# A fitted model's guesses for real and hypothetical materials (not simulated directly)

Calculations on the Rb$_{3}$Pa(O$_{2}$)$_{4}$(100) surface (space group I$\bar{4}$2m) with ML-r²SCAN yield a valence band maximum below the vacuum level of 4.09 eV. With ML-r²SCAN, we obtain for the Sr$_{2}$I$_{5}$Cl(11$\bar{2}$) surface (space group C2/c) a valence band maximum below the vacuum level of 6.41 eV. Calculations on the GaTiSbO$_{6}$(101) surface (space group P4$_{2}$nm) with ML-r²SCAN yield a valence band maximum below the vacuum level of 7.69 eV. With ML-r²SCAN+U, we obtain for the As$_{2}$VO$_{6}$(110) surface (space group P4$_{2}$/mnm) a valence band maximum below the vacuum level of 5.89 eV. Calculations on the (100) surface of Sr2AsO4 (space group P21/c) with ML-r²SCAN yield a valence band maximum below the vacuum level of 4.55 eV. Calculations on the HgBe$_{2}$Te$_{3}$(010) surface (space group Cc) with ML-r²SCAN yield a valence band maximum below the vacuum level of 5.40 eV. Calculations on the (101) surface of CaSn2O5 (space group Pbam) with ML-r²SCAN yield a valence band maximum below the vacuum level of 6.27 eV. With ML-r²SCAN+rVV10, we obtain for the (001) facet of BaB$_{2}$O$_{4}$ (barium borate) (space group C2/m) a valence band maximum below the vacuum level of 5.76 eV. With ML-r²SCAN, we obtain for the (112) surface of Ba2ZnF6 (space group I4/mmm) a valence band maximum below the vacuum level of 7.31 eV. With ML-r²SCAN+rVV10, we obtain for the (11-2) surface of Al2GeTe2 (space group P21/m) a valence band maximum below the vacuum level of 5.06 eV. Calculations on the (130) surface of MgSb2O4 (space group Pnnm) with ML-r²SCAN yield a valence band maximum below the vacuum level of 5.79 eV. Calculations on the (100) surface of KAlH4P4O14 (space group P-1) with ML-r²SCAN+rVV10 yield a valence band maximum below the vacuum level of 7.69 eV.